{"compound": "NiGa₄O₈", "space_group": "C2/m", "method": "ML-HSE", "estimated min. direct gap [eV]": 2.77}
{"compound": "Fe₃CoLi₄O₈", "space_group": "C2/m", "method": "ML-r2SCAN+U shifted to the HSE06 gap", "refractive index extrapolated to infinite wavelength": 2.14}
{"compound": "Eu5Y3O12", "space_group": "I212121", "method": "ML-r²SCAN", "maximum thickness-shear electromechanical coupling coefficient k² [%]": 0.0}
{"compound": "double perovskite NbYSr₂O₆", "method": "ML-r²SCAN", "elastic tensor component C33 [GPa]": 264}
{"compound": "amorphous Sn78In16Si6 oxide", "method": "ML-r2SCAN+rVV10", "remark": "a learned potential made the glass", "⟨CN_cation⟩": 5.76}
{"compound": "Y₇Mg₁₈Ag₄Sb₂Au", "space_group": "C222₁", "method": "ML-r²SCAN", "650 nm reflectance [%]": 62.4}
{"compound": "InZn₁₅Sc₉Sr₅", "space_group": "Cmcm", "method": "ML-r²SCAN", "wavelength at the reflectance minimum [nm]": 502}
{"compound": "Ca₄Sb₂Se", "space_group": "I4̄2d", "method": "ML-r2SCAN+rVV10", "Debye temperature from the mean lattice vibrational frequency [K]": 259}